formula & symmetry & functional & volumetric mass density [g/cm3] \\
\hline
Al5 Sr2 Zn3 & Ibam & ML-DFT-r2SCAN & 4.03 \\
As2 Ca1 Sn2 & R-3m & ML-vdW-DF-cx & 5.63 \\
Ca2GeP2 & P21/c & ML-r2SCAN+rVV10 & 3.15 \\
Fr3As4OBr2Cl4F7 & P1 & ML-DFT-HSE06 & 3.70 \\
Gd1 La3 O7 Zn1 & P63 & ML-r2SCAN+U & 6.52 \\
Al11 Ir1 Mg1 Sr1 & P-3m1 & ML-DFT-r2SCAN & 3.83 \\
B7 Co12 Nd2 & P-6 & ML-DFT-r2SCAN & 8.22 \\
Ge4 O5 & I4cm & ML-DFT-r2SCAN & 4.68 \\